Surrogate-model predictions

ZnSe, S_{Se}-Mg_{Zn} pair by estimated HSE06 → complex binding energy (positive = bound) for Mg_{Zn}^0 + S_{Se}^0 ⇌ (Mg_{Zn}-S_{Se})^0 0.19 eV
Ge, complex of vanadium in an interstitial position and F in an interstitial position by ML-estimated HSE06 (remark: shallow levels aren't counted) → trap depth E_c − E_t (0/+) 0.3 eV
zinc-blende SiGe, Cu_{i}-C_{i} pair, long-range-ordered alloy by ML-HSE06 → complex binding energy (positive = bound) for C_{i}^- + Cu_{i}^+ ⇌ (C_{i}-Cu_{i})^0 1.13 eV
HfZrO4 (Pc, no. 7), H_{i}-Cd_{Zr} pair, long-range-ordered alloy by ML-predicted HSE06 (remark: shallow levels aren't counted) → trap depth E_c − E_t (+/2+) 5.2 eV
bulk 2H-WSe2, Ni_{i} diffusion, q=+2 by ML-r2SCAN → migration barrier 1.15 eV
corundum Al2O3, Co_{i} diffusion, q=+2 by ML-r2SCAN → migration barrier 3.21 eV
CdTe, Br_{Te}-Al_{Cd} pair by ML-HSE06 → complex binding energy (positive = bound) for Al_{Cd}^+ + Br_{Te}^+ ⇌ (Al_{Cd}-Br_{Te})^2+ -0.29 eV
2H-WS2 (P63/mmc), P on W's site next to Sc on W's site by ML-HSE06 (remark: shallow levels aren't counted) → trap level E_t − E_v (3−/2−) 1.2 eV
zircon (ZrSiO4), Co_{i}-B_{Si} pair by estimated HSE06 → complex binding energy (positive = bound) for B_{Si}^- + Co_{i}^- ⇌ (B_{Si}-Co_{i})^2- 0.02 eV
InP, Cl_{i}-Be_{In} pair by ML-estimated HSE06 → complex binding energy (positive = bound) for neutral defects 1.87 eV
zinc-blende GaP (F-43m), interstitial Cl next to interstitial vanadium (V, which isn't a vacancy) by ML-estimated HSE06 (remark: shallow levels aren't counted) → trap level E_t − E_v (2+/3+) 0.01 eV
monoclinic HfO2, Mg_{Hf}-Br_{O} pair by ML-HSE06 (remark: shallow levels aren't counted) → trap level E_t − E_v (−/+) 1.48 eV
Si, Co_{i}-Ag_{Si} pair by surrogate HSE06 (remark: shallow levels aren't counted) → trap level E_t − E_v (0/+) 0.39 eV
β-Ga2O3, Va_{Ga}-Li_{Ga} pair by ML-estimated HSE06 (remark: shallow levels aren't counted) → trap level E_t − E_v (+/2+) 0.76 eV
cubic In2O3, complex of vanadium in an interstitial position and Ge on the In site by ML-estimated HSE06 (remark: shallow levels aren't counted) → trap level E_t − E_v (2+/3+) 1.95 eV
cubic Y2O3, C_{O}-Be_{Y} pair by ML-HSE06 → complex binding energy (positive = bound) for Be_{Y}^- + C_{O}^2+ ⇌ (Be_{Y}-C_{O})^+ 3.03 eV
YF3 (Pnma), Ta migration by the interstitial mechanism, orthorhombic, charge +2 by surrogate HSE06 → migration barrier 1.75 eV
rock-salt TiC, migration of the W_{C}–Va_{C} pair by surrogate r2SCAN → migration barrier 4.88 eV
cuprite (Cu2O), Va_{O}-Ca_{Cu} pair by ML-HSE06 (remark: shallow levels aren't counted) → trap level E_t − E_v (−/+) 1.66 eV
4H-SiC (P6_3mc, no. 186), P_{Si}-Al_{C} pair by ML-predicted HSE06 (remark: shallow levels aren't counted) → trap level E_t − E_v (0/+) 0.9 eV
monoclinic ZrO2, Hf_{i} diffusion, q=+3 by surrogate r2SCAN → migration barrier 2.49 eV
GaN, Ga_{i}-Fe_{i} pair by ML-predicted HSE06 (remark: shallow levels aren't counted) → trap level E_t − E_v (+/2+) 2.13 eV
HfSiO4 (I4_1/amd, no. 141), K_{i}-Nb_{Si} pair by surrogate HSE06 (remark: shallow levels aren't counted) → trap level E_t − E_v (+/2+) 4.21 eV
beta-Si3N4, Cr_{i}-Sn_{Si} pair by ML-predicted HSE06 → complex binding energy (positive = bound) for neutral defects 0.85 eV